Properties predicted by machine learning for real and hypothetical materials (not calculations)

* Ti5WMn6 in Cmmm: ML-r2SCAN bulk resistivity at room temperature 19 micro-ohm cm
* Ca-Pd-Zn compound CaPdZn in P-62m, #189: ML-r2SCAN bulk resistivity at room temperature 15 micro-ohm cm
* Zr2Sn in Fd-3m: ML-r2SCAN bulk resistivity at room temperature 49 micro-ohm cm
* Cu-Pd-Mg compound Cu3PdMg4 in P2_1/m, #11: ML-r2SCAN bulk resistivity at room temperature 5 micro-ohm cm
* Ti-Fe compound TiFe2 in Fd-3m, #227: ML-PBEsol bulk resistivity at room temperature 23 micro-ohm cm
* Lu5Y5Si2B2 in Pmmm, #47: ML-r2SCAN bulk resistivity at room temperature 139 micro-ohm cm
* yttrium iron rhodium boride (YFeRh3B) in P6/mmm, #191: ML-PBEsol bulk resistivity at room temperature 50 micro-ohm cm
* Co3Ga3TaMgDy in R3, #146: ML-r2SCAN bulk resistivity at room temperature 88 micro-ohm cm